A fitted model's guesses for materials that may not exist (not first-principles results):

crystal; theory; intergranular segregation free energy [eV]
I in Ta at 500 K; ML-r2SCAN meta-GGA; -1.26
Pd in Au at 800 K; ML-r2SCAN meta-GGA; -0.06